Surrogate-model predictions

| Formula | System | Functional | Binding energy (attraction positive) for F_C(+1) + Mg_Si(-2) → F_C–Mg_Si(-1) [eV] |
|---|---|---|---|
| 4H-SiC | magnesium atom occupying a silicon site beside fluorine replacing a carbon atom | ML-predicted HSE06 | 2.83 |